Values estimated by a neural network for known or invented materials (not calculations).

With ML-DFT-r2SCAN, we obtain for YHfAg in I4mm, #107 an enthalpy of formation of -0.08 eV atom⁻¹.
Calculations on KLaTi2O6 in R-3 with ML-PBE0 yield an ion-clamped dielectric constant of 3.97.
With ML-r2SCAN+rVV10, we obtain for Ba3EuBr8 in I4/mmm (remark: without LO-TO splitting) a highest optical phonon frequency at Γ of 140 1/cm.
With ML-r2SCAN+rVV10 with HSE06 band edges, we obtain for Ca_i in Ba2CaSb2 in C2/m, #12 (remark: further charges may be stable) an E(+/0) - E_VBM of 1.35 eV.